Estimated by a model fitted to DFT

At the estimated HSE06 level, B on C's site next to Zn on C's site in 4H-SiC shows an association energy for B_C(-1) + Zn_C(0) → B_C–Zn_C(-1) of 0.73 eV.
At the surrogate HSE06 level, Fe at a site normally held by Hf paired with the Ta_Hf substitutional defect at nearest-neighbour distance in m-HfO2 (remark: shallow levels aren't counted) shows a ε(+1/0) − E_V of 0.9 eV.